formula; symmetry; case; theory; remark; result
β-AlGaO3/β-Al0.5In0.5GaO3 on β-Al1.25Ga0.75O3(010); -; -; an ML model of a dielectric-dependent hybrid + spin-orbit coupling; this method failed a lab check; VBM of the first layer relative to the second layer -0.32 eV
Au with Hg in solid solution (600 K); -; -; ML-DFT (r2SCAN); -; ΔG_seg at grain boundaries -0.26 eV
non-crystalline Sn–Y–In–O (14.5 at.% Sn, 11.5 at.% Y, 11.1 at.% In and 62.9 at.% O); -; -; ML-r²SCAN with HSE06's shift; "a learned potential made the glass; this method failed a lab check"; predicted optical band gap (Tauc) 2.93 eV
NaI(100) on top of Ag₂BaSnSe₄(001); -; -; ML-r²SCAN+rVV10; this method failed a lab check; work of separation per unit area 0.26 J/m^2
La2FeTe4; P21; -; ML-r²SCAN+rVV10; without LO-TO splitting; top zone-centre optical mode 195 cm⁻¹
Sr2MnSb2; Cmc21; -; ML-r²SCAN+rVV10; -; E_f -1.01 eV atom⁻¹
ZrTiCu; I4mm, No. 107; -; ML-DFT (r2SCAN); -; shear modulus G 51 GPa
Si₀.₂₈₁₂₅Ge₀.₇₁₈₇₅/Ge₀.₉₆₈₇₅Sn₀.₀₃₁₂₅ heterostructure on a (001) AlAs₀.₃₁₂₅P₀.₆₈₇₅ substrate; -; -; ML-HSE06 + spin-orbit coupling; this method failed a lab check; CBM of the second layer relative to the first layer -0.01 eV
Al with P in solid solution (900 K); -; -; ML-DFT (r2SCAN); -; ΔG_seg at grain boundaries -0.56 eV
KNbO₃/PbZrO₃ heterostructure on a (001) AgNb₀.₇₅Sb₀.₂₅O₃ substrate; -; -; an ML model of a dielectric-dependent hybrid + spin-orbit coupling; this method failed a lab check; VBM of the first layer relative to the second layer -0.89 eV
a-ZrFeLa (atomic ratio Zr:Fe:La = 67:20:13); -; -; ML-DFT (r2SCAN); "a learned potential made the glass; the modulus is about 15% above a fully relaxed glass's"; Young's modulus 53 GPa
MgNiPt₂O₆; Cmmm, No. 65; -; ML-DFT (r2SCAN); -; shear modulus G 80 GPa
a-CoNiTaZr (atomic ratio Co:Ni:Ta:Zr = 48:25:17:10); -; -; ML-DFT (r2SCAN); a learned potential made the glass; mass density 10.62 g/cm3
Hg0.5Zn0.5Se/AlAs0.75Sb0.25 on MgS(001); -; -; ML-HSE06 + spin-orbit coupling; this method failed a lab check; CBM of the second layer relative to the first layer 0.97 eV
Mg₃Co₂O₆; R3̄c, No. 167; -; ML-DFT (r2SCAN); -; predicted band gap Eg 1.50 eV
Cd₅CoRe₈NiPd₅; P2₁2₁2₁, No. 19; -; ML-DFT (r2SCAN); -; predicted band gap Eg 0.00 eV
non-crystalline P–Hf–O (18.5 at.% P, 11.8 at.% Hf and 69.7 at.% O); -; -; ML-DFT (r2SCAN); a learned potential made the glass; low-frequency dielectric constant 7.49
Zn₀.₅Cd₀.₅Se₀.₁₂₅Te₀.₈₇₅/In₀.₁₈₇₅Al₀.₈₁₂₅Sb heterostructure on a (001) In₀.₂₅Al₀.₇₅Sb substrate; -; -; ML-HSE06 + spin-orbit coupling; this method failed a lab check; VBM of the first layer relative to the second layer -0.45 eV
chalcopyrite BeSnP₂; -; Mg-for-Sn substitution (MgSn); ML-r²SCAN with HSE06 band edges; further charges may be stable; charge-state transition level (0/−) referenced to the VBM 0.04 eV
GaSb2RuS5; P2/c; at 300 K; ML-DFT (r2SCAN); -; isotope-pure lattice thermal conductivity (LTC) 3.10 W/(m·K)
Sc₃GaO₆; Cmc2₁, No. 36; O vacancy hopping, ion charge: -2, path: the easiest; ML-r²SCAN on a learned potential's paths; -; migration energy 0.72 eV
GaCu₃; Pmmn, No. 59; -; ML-DFT (r2SCAN); without LO-TO splitting; top zone-centre optical mode 241 cm⁻¹
Ti₅Al₂C₃(0001) on top of Ca₄Bi₂O(001); -; -; ML-r²SCAN+rVV10; this method failed a lab check; work of separation per unit area 1.63 J/m^2
non-crystalline Ta–W–Y–O (24 at.% Ta, 3.1 at.% W, 1.4 at.% Y and 71.5 at.% O); -; -; ML-r²SCAN+rVV10; a learned potential made the glass; per-atom formation energy -2.97 eV atom⁻¹